monoclinic NaCu2SeO6 (C2/c, monoclinic)
functional: ML-DFT-HSE06
estimated electronic band gap: 2.17 eV

B9F9N5O3 (Cc)
functional: ML-r2SCAN+rVV10
E_f: -2.30 eV atom⁻¹

InAs0.0625P0.9375/Al0.1875Ga0.8125P0.0625Sb0.9375 heterojunction, pseudomorphic on GaAs0.3125Sb0.6875(001)
functional: ML-HSE06 + spin-orbit coupling
remark: this method failed a lab check
valence band offset (first layer relative to the second layer): -0.95 eV

Rh, single cobalt impurity atom
functional: ML-DFT-r2SCAN
solution energy E_sol (elemental solute reference): 0.16 eV

tetragonal AgGaS2 (I-42d, tetragonal), S antisite on the Ga site
functional: ML-DFT-HSE06
remark: further charges may be stable
(0/-) acceptor level above the valence band: 1.05 eV

Cu on amorphous ZrO2 with 7 O/nm² between them
functional: ML-DFT-r2SCAN
remark: a learned potential made the glass; this method failed a lab check
effective work function: 5.36 eV

film of Pd(111) on MgGa2O4(001)
functional: ML-r2SCAN+rVV10 with HSE06 band edges
n-SBH: 2.13 eV

crystalline Cu3Ni gate on a-Al2O3, with 4.5 interfacial O atoms per nm²
functional: ML-DFT-r2SCAN
remark: a learned potential made the glass; this method failed a lab check
effective work function: 6.01 eV

orthorhombic Lu3CuSi2 (Pnma, orthorhombic)
functional: ML-DFT-r2SCAN
estimated electronic band gap: 0.00 eV

LaB6/AlSb(001) interface
functional: ML-DFT-r2SCAN
specific interfacial energy: 1.18 J/m2

P-3m1 CaO2H2(0001) on I-43m Ca4Al6O13(100)
functional: ML-r2SCAN+rVV10 with HSE06 band edges
valence band offset (film relative to the substrate): -0.25 eV

orthorhombic NaOH·H2O (Cmc21, orthorhombic), vacancy on the O sublattice, in the growth that favours it most
functional: ML-r2SCAN with HSE06 band edges
remark: further charges may be stable
defect formation energy with E_F halfway between the VBM and CBM: 1.49 eV

hexagonal Sc2BiAs (P-62m, hexagonal)
functional: ML-r2SCAN+rVV10
bulk modulus K: 78 GPa

monoclinic Y5Pt2(100) surface (C2/c, monoclinic)
functional: ML-DFT-r2SCAN
workfunction: 2.85 eV

tetragonal VNi3(112)/tetragonal InGaAs2(100) [zincblende (110)] interface
functional: ML-r2SCAN+rVV10 with HSE06 band edges
remark: this method failed a lab check
n-SBH: -0.17 eV

K0.5Na0.5TaO3/SrSnO3 heterojunction, pseudomorphic on Ba0.5Ca0.5TiO3(001)
functional: an ML model of a dielectric-dependent hybrid + spin-orbit coupling
remark: this method failed a lab check
conduction band offset (second layer relative to the first layer): 0.29 eV

trigonal BaP2TeS8 (P3, trigonal)
functional: ML-DFT-r2SCAN
static dielectric constant ε_0: 17.0

PrCuO3 (Pnma)
functional: ML-r2SCAN+U and HSE06
static dielectric constant ε_0: 15.5

hexagonal Nb2MnN3 (P63/mmc, hexagonal)
functional: ML-DFT-r2SCAN
G: 154 GPa

film of Ni(111) on LiYF4(112)
functional: ML-r2SCAN+rVV10
remark: this method failed a lab check
ideal work of separation: 0.56 J/m2

SbBO3 (P-1), interstitial Sb
functional: ML-r2SCAN with HSE06 band edges
remark: further charges may be stable
(+/0) donor level above the valence band: 2.36 eV

monoclinic Rb3Ag3Ta2Se8 (C2/m, monoclinic)
functional: ML-r2SCAN+rVV10
average electron effective mass: 2.46 m₀

hexagonal SrAu4Zn (P-6m2, hexagonal)
functional: ML-DFT-r2SCAN
G: 24.4 GPa

Mg2Zn3Si3Ag10Pb2S20 (P-1)
functional: ML-DFT-HSE06
estimated electronic band gap: 1.23 eV

tetragonal RbYMo2O8(114) surface (I-4, tetragonal)
functional: ML-r2SCAN+rVV10
γ_surf: 0.73 J/m2

Pnma TlAgTe(100) on P21/c ZrO2(111)
functional: ML-r2SCAN+rVV10 with HSE06 band edges
valence band offset (film relative to the substrate): 3.54 eV

Li2TeS3 (P21/c)
functional: ML-DFT-HSE06
high-frequency dielectric constant: 6.39

amorphous Ge27Se70Te3
functional: ML-r2SCAN+D3
remark: a learned potential made the glass
ΔE_f: -0.14 eV atom⁻¹

monoclinic SnZn2(AsO4)2 (P21/c, monoclinic), substitutional Al on the Zn site, in the growth that favours it most
functional: ML-r2SCAN with HSE06 band edges
remark: further charges may be stable
defect formation energy with E_F halfway between the VBM and CBM: 0.52 eV

orthorhombic RbAgMgS2 (Cmme, orthorhombic), Rb antisite on the Ag site
functional: ML-r2SCAN+rVV10 with HSE06 band edges
remark: further charges may be stable
(+/0) donor level above the valence band: 0.32 eV

orthorhombic K2PO3F (Pnma, orthorhombic)
functional: ML-DFT-r2SCAN
average electron effective mass: 0.54 m₀

triclinic C7H14Cl2N4O2Ca (P-1, triclinic)
functional: ML-DFT-HSE06
estimated electronic band gap: 5.77 eV